Compound  Symmetry  Theory  ρ(300 K) [uOhm cm]
trigonal IrMn2  P-3m1  ML-PBEsol+SOC  44.2